Machine-learning estimates, not calculations

Calculations on P-3m1 SnSe2(0001) on R-3m Ba2NF(01-12) with surrogate r²SCAN+rVV10 yield a work of interfacial separation of 0.79 J m⁻².